Surrogate-model predictions

| crystal | theory | remark | result |
|---|---|---|---|
| tetragonal V8N(110)/cubic CsAu(100) junction | surrogate r2SCAN+rVV10 | this method failed a lab check: work of separation | interface separation energy 1.76 J/m^2 |
| Fd-3m HfW2(111) on P-3m1 MgO2H2(0001) | surrogate r2SCAN+rVV10 | this method failed a lab check: work of separation | interface separation energy 1.45 J/m^2 |
| P63/mmc Mo2GaC(0001) on R-3m NaLuS2(0001) | surrogate r2SCAN+rVV10 | this method failed a lab check: work of separation | interface separation energy 0.49 J/m^2 |
| Ba(110) on ZrO2(001) (baddeleyite structure) | surrogate r2SCAN+rVV10 | this method failed a lab check: a work of adhesion's change between two substrates | work of interfacial separation per unit area 1.24 J/m^2 |
| tetragonal SrGa4(101)/body-centered cubic Mo(100) junction | surrogate r2SCAN+rVV10 | - | interface separation energy 3.59 J/m^2 |
| film of Nb(110) on PtSi(011) | surrogate r2SCAN+rVV10 | this method has passed no lab check, and failed one on pairs that react | work of interfacial separation per unit area 3.63 J/m^2 |
| cubic MgPd(100)/rhombohedral Zr3O(10-11) junction | surrogate r2SCAN+rVV10 | - | interface separation energy 3.72 J/m^2 |
| C2/m CuAl(11-2) on P21/m NbSe3(001) | surrogate r2SCAN+rVV10 | - | interface separation energy 1.14 J/m^2 |